The following values are all machine-learning estimates of the named functional's results, rather than calculations or measurements. Some random noise has been added.

The entry for interstitial Ru next to interstitial S in bixbyite In2O3 (Ia-3) records the surrogate DFT-HSE06 binding energy (positive if they attract) (between neutral defects) as 1.92 eV.
For the silver-zinc pair (Ag_i–Zn_i) in wurtzite gallium nitride (P63mc, hexagonal), the surrogate DFT-HSE06 E_b (isolated defects minus complex) for neutral pair from neutral constituents is 1.8 eV.
The surrogate DFT-HSE06 association energy (neutral pair from neutral constituents, positive means attraction) for Hf at an interstitial site complexed with Co at an interstitial site in indium phosphide (InP) is 1.0 eV.
The entry for a Zn–Sb defect pair (Znᵢ–Sb_Zn) in B4 ZnO records the surrogate DFT-HSE06 Eb for neutral defects (energy cost of separating the pair) as 0.18 eV.
What does surrogate DFT-HSE06 give for the E_bind (neutral pair from neutral constituents, energy cost of separating the pair) of the Bi-Fe pair (Bi(As)–Fe(i)) in zinc-blende boron arsenide? 0.4 eV.
As for Sr on Zn's site next to interstitial Ni in zinc-blende ZnSe (F-43m), the pair binding energy (neutral pair from neutral constituents, isolated defects minus complex) with surrogate DFT-HSE06 comes out at about 0.8 eV.
